Machine-learning estimates for real and hypothetical materials:

crystal & symmetry & case & theory & result \\
\hline
LiCrTiO$_{4}$ (lithium chromium titanate) & Imma & (110) face & an ML model of the study of adsorption in HSE06+D4 (starting from r²SCAN's structures) & ΔE_H* (HSE06+D4) -0.40 eV \\
IrSn$_{8}$Al$_{3}$Y$_{10}$Ca$_{2}$ & P$\bar{6}$m2 & (10$\bar{1}$1) face & an ML model of the study of adsorption in HSE06 (starting from r²SCAN's structures) & HSE06 adsorption energy of N -1.59 eV \\
MgGa$_{2}$O$_{4}$ (magnesium gallate) & Pnma & (001) face & an ML model of the study of adsorption in HSE06 (starting from r²SCAN's structures) & CO adsorption energy (HSE06) -0.26 eV \\
Ir$_{7}$Sc$_{2}$ & R$\bar{3}$m & (0001) face & an ML model of the study of adsorption in HSE06+D4 (starting from r²SCAN's structures) & ΔE_O* (HSE06+D4) -0.43 eV \\
NiSn2As3 & Cc & (010) surface & an ML model of the study of adsorption in HSE06+D4 (starting from r²SCAN+rVV10's structures) & ΔE_H* (HSE06+D4) -0.41 eV \\
PdCo$_{3}$Te$_{8}$ & Amm2 & (010) face & ML-r2SCAN & S adsorption energy (r2SCAN) 0.31 eV \\
OsRuHf$_{2}$ & Fm$\bar{3}$m & (110) face & an ML model of the study of adsorption in HSE06 (starting from r²SCAN's structures) & HSE06 adsorption energy of H -1.30 eV \\
ScFeLa$_{2}$O$_{6}$ & P2$_{1}$/c & (010) face & an ML model of the study of adsorption in HSE06+D4 (starting from r²SCAN's structures) & HSE06-D4 adsorption energy of OH 0.46 eV \\